| Compound | Symmetry | Case | Theory | Remark | Result |
|---|---|---|---|---|---|
| radium zinc arsenide Ra2ZnAs2 | Ibam | - | ML-r2SCAN+rVV10 | - | compression modulus 39.2 GPa |
| Pa-3 RuSe2(100) on F-43m AlP(100) | - | - | ML-r2SCAN+rVV10 with HSE06 band edges | - | VBM of RuSe2 relative to AlP 0.10 eV |
| amorphous Sb24In7Ni69 | - | - | ML-r2SCAN with HSE06's shift | a learned potential made the glass; this method failed a lab check | estimated optical band gap (Tauc) 2.58 eV |
| gallium tin oxide Ga2Sn2O7 | P21/c | - | ML-r²SCAN | - | ε(0) 10.6 |
| Pt(111)/1L ZrSe3 contact | - | - | ML-r2SCAN+rVV10 | - | unrelaxed interfacial cleavage energy 1.73 J/m^2 |
| scandium copper silicide ScCu2Si | P63/mmc | (10-13) face | ML-r²SCAN | - | vacuum work function 3.89 eV |
| amorphous Si27Mg11.5Ti1.2O45.2N15.1 | - | - | an ML model of a learned potential | - | ρ 2.65 g cm⁻³ |
| TiIr6Ga5 | I-43m | - | ML-r²SCAN | - | estimated energy band gap 0.00 eV |
| Ca-Pd-Al compound Ca2PdAl2 | Immm | (0 1 1) face | ML-r²SCAN | - | surface energy γ 0.83 J/m^2 |
| Mg2SiO4 | Fd-3m | Li on Mg's site | ML-DD-RSH-CAM | further charges may be stable | (0/1-) charge transition level above the VBM 2.63 eV |
| amorphous Si13.8Al13.4La10.1O62.8 | - | - | ML-HSE06 | a learned potential made the glass | estimated band gap (tail states included) 5.61 eV |
| a-HfO2 with a largely disordered CaCd metal gate | - | - | ML-r²SCAN | a learned potential made the glass; this method failed a lab check | Φm,eff 3.31 eV |
| amorphous Si26Te37Se37 | - | - | ML-r2SCAN+rVV10 | a learned potential made the glass | formation energy relative to the pure elements -0.17 eV/atom |
| interface between V2AlC and 6H-SiC(000-1) | - | - | ML-r2SCAN with HSE06 band edges | this method failed a lab check | Schottky barrier Φn 0.46 eV |
| Y (yttrium) | I4/mmm | dilute limit of Cu doping | ML-r²SCAN | - | solution enthalpy referenced to the pure solute element 0.36 eV |
| ZnTiSb(PO4)3 | R3c | - | ML-r2SCANh | without LO-TO splitting | highest phonon wavenumber at q = 0 (without LO–TO splitting) 1236 cm^-1 |
| K2SCr2O8·2H2O | P-1 | - | ML-r²SCAN | - | compression modulus 33.2 GPa |
| CaZn(CN2)2 | Pbca | (1 0 0) face, from the bulk band edges | ML-HSE06 | - | ionisation energy 6.34 eV |
| orthorhombic LiC(011) on cubic Ca2Ta2O7(100) | - | - | ML-r2SCAN+rVV10 with HSE06 band edges | - | VBM of LiC relative to Ca2Ta2O7 -1.11 eV |
| amorphous Ga52In25Sn16Zn7 oxide | - | - | ML-r2SCAN+rVV10 | a learned potential made the glass | Young's modulus 117 GPa |
| amorphous Sc14.7Ti9.9Ba8.7La6.4O60.2 | - | - | ML-r2SCAN+rVV10 | a learned potential made the glass | ρ 4.71 g cm⁻³ |
| Pd-Nb-Ga compound Pd2NbGa | P4/mmm | - | ML-r²SCAN | - | plasma frequency ωp 5.92 eV |
| amorphous Te46Sn19S35 | - | - | ML-r2SCAN+rVV10 | a learned potential made the glass | Young's modulus 22.0 GPa |
| Gd2Ni2O7 | Fd-3m | Ni vacancy, in the growth that favours it most | ML-r2SCAN with HSE06 band edges | further charges may be stable | defect formation energy with EF halfway between the VBM and CBM 4.78 eV |
| a-ZrO2 with a Ta3Cu metal gate, with 2 O/nm² at the interface | - | - | ML-r²SCAN | a learned potential made the glass | work of separation with slabs frozen at the interface geometry 3.55 J/m^2 |
| Fddd TiSi2(010) on P42/mmc PtS(100) | - | - | ML-r2SCAN+rVV10 | this method failed a lab check | work of separation (WoS) 2.58 J/m^2 |
| InxGa1−xP (x = 0.5)/AlAs1−xSbx (x = 0.1875) heterostructure, strained to GaAs (001) | - | - | ML-HSE06 + spin-orbit coupling | this method failed a lab check | VBM of In0.5Ga0.5P relative to AlAs0.8125Sb0.1875 -0.32 eV |
| praseodymium yttrium oxide PrYO3 | Pnma | (0 1 0) face, from the bulk band edges | ML-HSE06 | 4f levels left out | ionisation energy 4.80 eV |
| Ca-Ag-Pt-Au compound Ca5AgPt3Au | P4/mmm | - | ML-r²SCAN | - | ρ(300 K) 9.3 μΩ cm |
| KLuS2 (potassium lutetium sulfide) | P63/mmc | - | ML-r²SCAN | - | average lattice thermal conductivity κL at 300 K without isotope scattering (Boltzmann transport equation, r2SCAN) 5.0 W/(m K) |
| Sc6Fe8Ir5Rh35 | P-3m1 | - | ML-r²SCAN | - | compression modulus 230 GPa |
| amorphous Ta14.2Ge9.9Ti6.8O69 | - | - | ML-r2SCAN+rVV10 | a learned potential made the glass | ρ 5.71 g cm⁻³ |